Machine-learning estimates, not calculations

## I41/amd BaCu2O2(001) on I41/a BaMoO4(001)
ML-estimated r2SCAN+rVV10 results
work per unit area to separate the interface into two free surfaces: 0.95 J/m2

## YIr₂ (100) deposited on trigonal La₂O₃ (011̄1)
ML-estimated r2SCAN+rVV10 results
remark: this method failed a lab check: work of separation
work per unit area to separate the interface into two free surfaces: 1.33 J/m2

## CuSe₂ (010) deposited on PdCoO₂ (0001)
ML-estimated r2SCAN+rVV10 results
work per unit area to separate the interface into two free surfaces: 2.59 J/m2

## P63mc CdS(11-20) on I4/mmm BaO2(110)
ML-estimated r2SCAN+rVV10 results
work per unit area to separate the interface into two free surfaces: 0.45 J/m2

## SrSn (010) deposited on Au (111)
ML-estimated r2SCAN+rVV10 results
work per unit area to separate the interface into two free surfaces: 1.55 J/m2

## Ir (111) deposited on Si₂N₂O (010)
ML-estimated r2SCAN+rVV10 results
remark: this method failed its lab check
reversible work per unit area to separate the interface into two free surfaces: 2.32 J/m2

## TmAu (100) deposited on W₂C (101)
ML-estimated r2SCAN+rVV10 results
work per unit area to separate the interface into two free surfaces: 3.85 J/m2

## I41/amd ScVO4(110) on I4/mcm RbN3(101)
ML-estimated r2SCAN+rVV10 results
work per unit area to separate the interface into two free surfaces: 0.69 J/m2